# Machine-learning estimates for possibly hypothetical materials

- Rb2ReCl6 [Fm-3m]: ML-r²SCAN+rVV10 and HSE06 intensity of the strongest IR band 589 km/mol
- Gd7ScO12 [Fmmm], at 300 K: ML-r2SCAN meta-GGA median τph (heat carriers) 36.3 ps
- Cd5Hg5Se4S6 [Pmn2_1], at 300 K: ML-r2SCAN meta-GGA CV per unit volume 1.46 MJ/(m³ K)
- Y2Ti(PO4)2(P2O7) [P2_12_12]: ML-r2SCAN meta-GGA αh 9.2